{"compound": "triclinic C₁₈H₁₂F₄CoN₂O₆", "space_group": "P-1", "method": "ML-r2SCAN+rVV10", "average electron effective mass [m₀]": 7.1}
{"compound": "monoclinic Rb₂TlIn₃O₆(20-1)", "space_group": "C2/m", "method": "ML-DFT-r2SCAN", "ionization potential [eV]": 3.76}
{"compound": "Ta₂Si/F-terminated diamond(001) metal-semiconductor junction", "method": "ML-DFT-r2SCAN", "γ_int [J m-2]": -1.42}
{"compound": "triclinic Cu₂Pt(AsO₄)₂(011)", "space_group": "P-1", "method": "ML-r2SCAN+U", "ionization potential [eV]": 6.86}